Machine-learning estimates, not calculations

crystal & method & remark & work of separation per unit area [J/m2] \\
\hline
cubic HfB12(111)/tetragonal SnO(001) & surrogate r²SCAN+rVV10 & this method failed a lab check: work of separation & 1.3 \\
Fm-3m ThO2(110) on R-3m Ba3As2O8(01-12) & surrogate r²SCAN+rVV10 & - & 1.3 \\